Machine-learning estimates, not calculations

surrogate HSE06 predicts that the V_O defect and the N interstitial on neighbouring sites in monoclinic HfO2 [P21/c] has a binding energy (positive if they attract) (v_O(+2) + N_i(-1) → v_O–N_i(+1)) of 2.39 eV.